Approximate values from a learned model (not calculations).

Calculations on RbNaCoMnSe3 in R-3c, #167 with ML-DFT (r2SCAN) yield a mean electron effective mass of 4.7 electron masses.
With ML-DFT (r2SCAN), we obtain for Pb2SnO(SeO3)2BrF in P21, #4 a mean electron effective mass of 0.93 electron masses.
With ML-r2SCAN+rVV10, we obtain for Eu4OBr6 in P63mc a mean electron effective mass of 0.40 electron masses.
With ML-DFT (r2SCAN), we obtain for In3CrO6 in R-3 a mean electron effective mass of 0.29 electron masses.
With ML-HSE06 with spin–orbit coupling, we obtain for Na2Se2S in R3m a mean electron effective mass of 0.37 electron masses.
With ML-DFT (r2SCAN), we obtain for Na3HgF7 in P1, #1 a mean electron effective mass of 16.2 electron masses.
With ML-DFT (r2SCAN), we obtain for AgZn2GaS4 in I-42m a mean electron effective mass of 0.202 electron masses.
With ML-r2SCAN+rVV10, we obtain for Sr8AsP3Cl4 in P-1, #2 a mean electron effective mass of 0.48 electron masses.
With ML-r2SCAN+rVV10, we obtain for CrSi3Se4F32 in P21/m, #11 a mean electron effective mass of 34 electron masses.
Calculations on Bi3NbO8 in Pbca, #61 with ML-r2SCAN+rVV10 yield a mean electron effective mass of 0.86 electron masses.
With ML-r2SCAN+rVV10, we obtain for Ba2BeSb2 in Cmc21, #36 a mean electron effective mass of 0.43 electron masses.
Calculations on LiSi3GeB6 in Cmce, #64 with ML-DFT (r2SCAN) yield a mean electron effective mass of 0.57 electron masses.